Estimated by a model fitted to DFT

YF3 [Pnma], Ba atom at an interstitial site, q = +2, orthorhombic | ML-r2SCAN | energy barrier for diffusion (excluding formation) 1.66 eV
anatase TiO2, chromium atom at an interstitial site beside substitutional titanium on the oxygen sublattice | ML-predicted HSE06 | binding energy of the pair in charge state +2 1.04 eV
AlN [P63mc], I migration by the vacancy mechanism, wurtzite, on N's site, paired with a vacancy of N, charge +3 | surrogate r2SCAN | migration barrier 4.53 eV
rock-salt MgO, C occupying one Mg site immediately neighbouring C occupying one Mg site | surrogate HSE06 | complex binding energy with E_F at the conduction band's bottom 4 eV
monoclinic HfO2, single La atom replacing Hf as a nearest neighbour of Mn on the Hf sublattice | ML-HSE06 | fixed-charge binding energy for La_Hf(-1) + Mn_Hf(+1) → La_Hf–Mn_Hf(0) 0.69 eV
monoclinic Ga2O3, nearest-neighbour pair of Se substituting for O and a single B atom replacing Ga | ML-predicted HSE06 | association energy for B_Ga(0) + Se_O(+2) → B_Ga–Se_O(+2) 1.14 eV
germanium, one Ti atom in place of a host Ge atom and the Fe interstitial side by side | surrogate HSE06 | binding energy of the 0 complex 0.27 eV
bixbyite Y2O3, first-neighbour pair formed by Li on the Y sublattice and substitutional F on the O site | estimated HSE06 | binding energy of the neutral pair 4.76 eV
diamond, interstitial Ni atom next to Ge occupying one C site | ML-HSE06 | binding energy (positive if they attract) (Fermi level at mid-gap) 0.24 eV
GaSb [F-43m], diffusing Pt interstitials with charge +1, zinc-blende | ML-estimated r2SCAN | diffusion barrier 0.4 eV
2H-WS2, Sc_W-V_W complex | surrogate HSE06 | binding energy of the pair in charge state -2 0.74 eV
wurtzite GaN, Hf on Ga's site next to interstitial N | estimated HSE06 | pair binding energy at total charge +1 0.57 eV
α-quartz SiO2, nearest-neighbor pair of C on the Si site and As replacing an O atom | surrogate HSE06 (remark: shallow levels aren't counted) | +1/0 level, VBM-referenced 3.37 eV
Al2O3 [C2/m], Mo migration by the interstitial mechanism, θ-phase, charge 0 | ML-r2SCAN | kinetic barrier to long-range diffusion 0.52 eV
c-Si, Co atom at an interstitial site next to a F atom at an interstitial site | estimated HSE06 | complex binding energy with E_F at the conduction band's bottom 0.89 eV
4H-SiC, F on Si's site next to a vacancy of C | ML-predicted HSE06 | neutral complex dissociation energy 3.78 eV
β-Si3N4, nearest-neighbour configuration of Sn occupying one Si site and P on the N sublattice | ML-estimated HSE06 | neutral complex dissociation energy 0.18 eV
bixbyite In2O3 [Ia-3], Mo_In-Be_i complex | ML-estimated HSE06 | binding energy (Fermi level at the host's own trapped hole's level) -1.96 eV
zinc-blende ZnS, Be on interstitial sites, q = +2 | ML-r2SCAN | migration barrier 0.8 eV
monoclinic ZrO2 [P21/c], nearest-neighbor pair of interstitial H and Be on the Zr site | estimated HSE06 | charge-conserving binding energy for Be_Zr(-2) + H_i(+1) → Be_Zr–H_i(-1) 1.4 eV
zinc-blende GaP, B_Ga-Li_Ga complex | ML-estimated HSE06 | binding energy (positive if they attract) (B_Ga(0) + Li_Ga(0) → B_Ga–Li_Ga(0)) 0.24 eV
α-quartz GeO2 [P3121], complex of a Ta atom occupying a Ge site and an extra, interstitial Li atom | ML-predicted HSE06 | pair binding energy (Ta_Ge(+1) + Li_i(-1) → Ta_Ge–Li_i(0)) 1.74 eV
ZrSiO4, mobile interstitial Ge [+2], zircon-type | ML-estimated r2SCAN | migration enthalpy 0.83 eV
HfSiO4 [I41/amd], iodine migration by the vacancy mechanism, zircon-type, on O's site, paired with a vacancy of O, charge +1 | surrogate r2SCAN | migration enthalpy 4.28 eV